Values estimated by a neural network for materials that may not exist (not calculations)

When the Y(0001)/Ti-terminated Ti3SiC2(0001) interface is calculated with ML-r²SCAN+rVV10 (remark: this method failed a lab check), the interfacial work of separation is 3.1 J/m^2. We ran ML-r²SCAN+rVV10 on TiN(001) on NaTaO3(120) (orthorhombic perovskite structure) (remark: this method failed a lab check) and found that its interfacial work of separation is 0.9 J/m^2. When Pb(111) on PbO(001) (litharge structure) is calculated with ML-r²SCAN+rVV10 (remark: this method failed a lab check), the interfacial work of separation is 0.3 J/m^2. We ran ML-r²SCAN+rVV10 on the Pt(111)/ε-TaN-type TaN(11−20) interface (remark: this method failed a lab check) and found that its interfacial work of separation is 2.6 J/m^2. When the V(110)/α-cristobalite-type SiO2(111) interface is calculated with ML-r²SCAN+rVV10 (remark: this method failed a lab check), the interfacial work of separation is 1.8 J/m^2. We ran ML-r²SCAN+rVV10 on the CuAu(101)/MgWO4(−111) interface (remark: this method failed a lab check) and found that its interfacial work of separation is 0.6 J/m^2. When the In(101)/IrO2(100) interface is calculated with ML-r²SCAN+rVV10 (remark: this method failed a lab check), the interfacial work of separation is 2.5 J/m^2. When the Ru(0001)/SrSnO3(001) interface is calculated with ML-r²SCAN+rVV10 (remark: this method failed a lab check), the interfacial work of separation is 2.2 J/m^2.